Estimates, from a fitted model

# ML-estimated melting point [K]; ML-estimated heat of formation [eV per atom]; ML-estimated thermal conductivity [W/(cm K)]; ML-estimated Debye temperature θ_D [K]; ML-estimated shear modulus [GPa]
CdK2GeS4: 1104 -1.04 0.0115 230 13
TaBaF7: 928 -3.75 0.0158 260 23
CaBr2O6: 726 -0.78 0.0196 280 17
Hg9Ag6S8Br8: 696 -0.40 0.00364 120 9
Eu2NI: 1492 -1.51 0.0194 200 26
SMn2O6: 1147 -1.81 0.0368 430 34
ClF: 176 -0.50 0.0177 170 4.9
SnCl4: 290 -1.07 0.0125 130 4.6
Cs2CaTlCl7: 832 -1.94 0.0062 160 9
Nb1.87Fe1.13: 1852 -0.07 0.121 400 80
N6Cl4O2: 233 0.12 0.0171 170 4.2
Ba13Al6N12H8: 1242 -0.92 0.0184 270 29
K2As3: 879 -0.46 0.0123 200 10
BaLi2CaAs2O8: 1492 -2.47 0.0250 420 41
RuLa: 1504 -0.23 0.263 180 24
BeP3Pd9: 1358 -0.54 0.206 250 41
AuRu2: 1764 0.20 0.464 350 100
BeCd3S4: 1536 -0.86 0.0338 270 24
Cd2Rb: 570 -0.12 0.110 120 7.0
Nb0.9Al2.1: 1939 -0.43 0.231 580 100
Al2CaSr6Si5: 1407 -0.50 0.0134 310 30
B12Pt: 1900 -0.09 0.450 910 170
PtMnP: 1327 -0.60 0.060 250 51
Pd5V3: 1669 -0.19 0.215 360 79
Pb3Sn2Rb3F13: 783 -2.53 0.0061 200 15
Pd2Nb5: 1764 -0.18 0.173 280 54
CdNa2SiS4: 1158 -1.10 0.0128 260 13
Bi3Sm5: 2051 -0.94 0.0228 180 29
As3S5: 584 -0.17 0.0208 200 11
Mn23Yb6: 1348 -0.12 0.0442 300 50
Pr2Br5: 998 -2.17 0.0055 170 12
Pr26Fe8In9: 991 -0.32 0.0083 180 21